# Neural-network predictions for real and hypothetical materials (not calculations)

| crystal | space group | functional | result |
|---|---|---|---|
| C₅H₁₁At₂NO₂PtS | P1, No. 1 | ML-r2SCAN+rVV10 | effective mass (holes) 2.9 m_e |
| ordered Sr₀.₇₅Ca₀.₂₅ClF | P4mm, No. 99 | ML-r²SCAN | effective mass (holes) 3 m_e |
| La₂ScAlS₆ | P2₁/c, No. 14 | ML-r²SCAN | effective mass (holes) 0.9 m_e |
| Fr₄OBrCl | Cmcm, No. 63 | ML-r2SCAN+rVV10 | effective mass (holes) 1.9 m_e |
| KSrHgSb | Cm | ML-r2SCAN+rVV10 | effective mass (holes) 0.7 m_e |
| spinel MgCo₂O₄ | - | ML-r2SCAN+U | effective mass (holes) 5 m_e |
| BiB₅O₉ | P2₁/c, No. 14 | ML-r²SCAN | effective mass (holes) 4 m_e |
| NaBi5V2O13 | C2/m | ML-r²SCAN | effective mass (holes) 2.9 m_e |
| CaZn(SO₄)₂ | P3̄, No. 147 | ML-r²SCAN | effective mass (holes) 3.0 m_e |
| Cs₂ZnSnS₄ | Fddd, No. 70 | ML-r2SCAN+rVV10 | effective mass (holes) 2.2 m_e |
| Cs₂UO₂Se₂ | C2/m, No. 12 | ML-r²SCAN | effective mass (holes) 4 m_e |
| Al₂SnSe₄ | Fd3̄m, No. 227 | ML-r2SCAN+rVV10 | effective mass (holes) 0.6 m_e |
| S₁₈H₈N₄O₂ | C2/m, No. 12 | ML-r2SCAN+rVV10 | effective mass (holes) 3.0 m_e |
| Sr5GdNbCr3O18 | C2 | ML-r²SCAN | effective mass (holes) 7 m_e |
| NbSbF10 | P-1 | ML-r2SCAN+rVV10 | effective mass (holes) 31 m_e |
| Sr₂MnMoO₆ | I4/m, No. 87 | ML-r2SCAN+U | effective mass (holes) 1.9 m_e |
| Tl₂SrGeCl₆ | Fm3̄m, No. 225 | ML-r2SCAN+rVV10 | effective mass (holes) 1.0 m_e |
| K₂TlCrBr₆ | P2₁/c, No. 14 | ML-r2SCAN+U+rVV10 | effective mass (holes) 1.3 m_e |
| Sr₄AsCl₅ | C2/m, No. 12 | ML-r2SCAN+rVV10 | effective mass (holes) 1.0 m_e |
| NaSb₃O₄Cl₂ | Amm2, No. 38 | ML-r²SCAN | effective mass (holes) 1.4 m_e |
| C₇H₅F₂NO | P2₁, No. 4 | ML-r2SCAN+rVV10 | effective mass (holes) 7 m_e |
| AuPa(BrO₄)₂ | C2/m, No. 12 | ML-r²SCAN | effective mass (holes) 6 m_e |
| Ca₃Lu₂Ge₃O₁₂ garnet | - | ML-r2SCAN, averaged at 300 K, over all directions | average hole effective mass 5 m_e |
| Al₃Ge₇S₁₅ | P1̄, No. 2 | ML-r2SCAN+rVV10 | effective mass (holes) 2.6 m_e |
| Zn₄HfN₄ | I4̄, No. 82 | ML-r2SCAN, averaged at 300 K, over all directions | average hole effective mass 1.6 m_e |
| B₁₅Te₂H₂₇S₄N₃ | Pnna, No. 52 | ML-r2SCAN+rVV10 | effective mass (holes) 7 m_e |
| Rb₂NaPdF₆ | Pnma, No. 62 | ML-r²SCAN | effective mass (holes) 10 m_e |
| CaZrO₃ | Pnma, No. 62 | ML-r²SCAN | effective mass (holes) 3.0 m_e |
| SrLi₂GeSe₄ | Ama2, No. 40 | ML-r²SCAN | effective mass (holes) 1.0 m_e |
| CaTi₂O₅ | C2, No. 5 | ML-r²SCAN | effective mass (holes) 2.9 m_e |
| YbZn4FeSi2O13 | C2 | ML-r²SCAN | effective mass (holes) 6 m_e |
| K₂HgMnBr₆ | P1̄, No. 2 | ML-r2SCAN+U+rVV10 | effective mass (holes) 1.3 m_e |